Output of a DFT surrogate for possibly hypothetical materials

Q: What does ML-HSE06 hybrid DFT give for YMnAl2VBO9 (Cc)?
A: The predicted band gap is 2.7 eV.

Task: estimate the ML-r2SCAN meta-GGA result for K3LiIrO4 (C2/c).
Answer: hole mass 27 m_e